Estimated by a model fitted to DFT

At the ML-HSE06 level, O on Si's site next to interstitial Cu in alpha-quartz SiO2 [P3221] shows an association energy for (O_Si–Cuᵢ)•• formed from O_Si• + Cuᵢ• (positive if bound) of 0.47 eV.

According to ML-estimated HSE06, the As vacancy adjacent to P substituting for Ga (V_As–P_Ga) in AsGa has an association energy for Fermi energy at mid-gap (positive if bound) of 1.16 eV.

At the estimated HSE06 level, Li substituting for Ga adjacent to I substituting for N (Li_Ga–I_N) in GaN shows an association energy for Fermi energy at mid-gap (positive if bound) of 3.17 eV.

At the ML-HSE06 level, P on Hf's site next to interstitial vanadium (V, which isn't a vacancy) in monoclinic HfO2 [P21/c] shows an association energy for (P_Hf–vanadiumᵢ)× formed from P_Hf′ + vanadiumᵢ• (positive if bound) of 2.12 eV.

At the estimated HSE06 level, Mg substituting for Si adjacent to B substituting for Si (Mg_Si–B_Si) in zircon-type HfO₄Si shows an association energy for Fermi energy at mid-gap (positive if bound) of -0.52 eV.

According to ML-estimated HSE06, Y substituting for Ga adjacent to Cl substituting for P (Y_Ga–Cl_P) in GaP has an association energy for Fermi energy at mid-gap (positive if bound) of 0.4 eV.

At the estimated HSE06 level, a Na interstitial defect adjacent to Mo substituting for In (Naᵢ–Mo_In) in bixbyite In₂O₃ shows an association energy for (Mo_In–Naᵢ)•• formed from Mo_In• + Naᵢ• (positive if bound) of -0.32 eV.

According to surrogate HSE06, interstitial O adjacent to S substituting for O (Oᵢ–S_O) in corundum (Al₂O₃) has an association energy for neutral pair from neutral constituents (positive if bound) of 0.92 eV.

At the estimated HSE06 level, Al on Zn's site next to Zr on Ga's site in InGaZnO4 [P2/m] (an ordered alloy) shows an association energy for (Al_Zn–Zr_Ga)•• formed from Al_Zn• + Zr_Ga• (positive if bound) of -0.23 eV.

At the estimated HSE06 level, a Mn interstitial defect adjacent to Ge substituting for Zn (Mnᵢ–Ge_Zn) in OZn shows an association energy for (Ge_Zn–Mnᵢ)• formed from Ge_Zn• + Mnᵢ× (positive if bound) of 0.65 eV.

According to surrogate HSE06, interstitial O adjacent to an O-on-Hf antisite defect (Oᵢ–O_Hf) in HfO₄Zr [#7] (compositionally ordered alloy) has an association energy for neutral pair from neutral constituents (positive if bound) of 1.26 eV.

At the surrogate HSE06 level, a vacancy of Be next to interstitial vanadium (V, which isn't a vacancy) in wurtzite BeO [P63mc] shows an association energy for Fermi energy at the valence band edge (positive if bound) of 1.45 eV.

According to ML-predicted HSE06, Si on Zr's site next to interstitial Cu in monoclinic ZrO2 [P21/c] has an association energy for Fermi energy at the conduction band edge (positive if bound) of 0.75 eV.

According to ML-predicted HSE06, Ga substituting for P adjacent to C substituting for P (Ga_P–C_P) in InP has an association energy for (C_P–Ga_P)× formed from C_P′ + Ga_P• (positive if bound) of 0.66 eV.

According to ML-HSE06, Mg on C's site next to Ni on C's site in C [Fd-3m] has an association energy for (Mg_C–Ni_C)× formed from Mg_C× + Ni_C× (positive if bound) of 6.22 eV.

At the ML-estimated HSE06 level, a N interstitial defect adjacent to a Co interstitial defect (Nᵢ–Coᵢ) in Si shows an association energy for (Coᵢ–Nᵢ)× formed from Coᵢ• + Nᵢ′ (positive if bound) of 1.56 eV.

According to ML-HSE06, the C vacancy adjacent to Lu substituting for C (V_C–Lu_C) in 3C-CSi has an association energy for (Lu_C–V_C)••• formed from Lu_C• + V_C•• (positive if bound) of 1.45 eV.

At the surrogate HSE06 level, Sc substituting for Ga adjacent to B substituting for In (Sc_Ga–B_In) in CuAu-I ordered As₂GaIn (compositionally ordered alloy) shows an association energy for neutral pair from neutral constituents (positive if bound) of 0.17 eV.

At the surrogate HSE06 level, Mo substituting for Al adjacent to Fe substituting for Al (Mo_Al–Fe_Al) in AlN shows an association energy for (Fe_Al–Mo_Al)′′ formed from Fe_Al′ + Mo_Al′ (positive if bound) of 0.05 eV.

According to surrogate HSE06, Al on Ga's site next to Y on Ga's site in beta-Ga2O3 [C2/m] has an association energy for (Al_Ga–Y_Ga)× formed from Al_Ga× + Y_Ga× (positive if bound) of 0.04 eV.

According to estimated HSE06, a Li interstitial defect adjacent to a Li interstitial defect (Liᵢ–Liᵢ) in Ge has an association energy for (Liᵢ–Liᵢ)× formed from Liᵢ• + Liᵢ• + 2 e⁻ (positive if bound) of 0 eV.

At the estimated HSE06 level, Nb on B's site next to Si on B's site in h-BN [P63/mmc] shows an association energy for Fermi energy at the valence band edge (positive if bound) of -1.42 eV.

At the ML-predicted HSE06 level, Se substituting for S adjacent to Ga substituting for W (Se_S–Ga_W) in 2H-S₂W shows an association energy for Fermi energy at the valence band edge (positive if bound) of 0.06 eV.

According to ML-predicted HSE06, Se substituting for S adjacent to Hf substituting for Mo (Se_S–Hf_Mo) in 2H-MoS₂ [#194] has an association energy for neutral pair from neutral constituents (positive if bound) of 0.06 eV.